# Properties predicted by machine learning for possibly hypothetical materials

- Ca-Ag-Bi compound Ca2AgBi (P4/mmm, no. 123): ML-HSE06 hybrid DFT predicted band-gap energy 0.0 eV